{"formula": "CaTh6ZrC8", "sg": "P1", "xc": "ML-r2SCAN+rVV10, quasi-harmonic to first order", "r2SCAN-calculated average linear thermal expansivity at T = 300 K [ppm/K]": 7.1}
{"formula": "Pd16Se7", "sg": "I-43m", "xc": "ML-r2SCAN, quasi-harmonic to first order", "r2SCAN-calculated average linear thermal expansivity at T = 300 K [ppm/K]": 11.7}
{"formula": "La2PtRh4B4", "sg": "Fmmm", "xc": "ML-r2SCAN, quasi-harmonic to first order", "r2SCAN-calculated average linear thermal expansivity at T = 300 K [ppm/K]": 7.9}
{"formula": "MgGaBO4", "sg": "Imma", "xc": "ML-r²SCAN", "orientation-averaged linear expansion coefficient α(300 K) [ppm/K]": 6.4}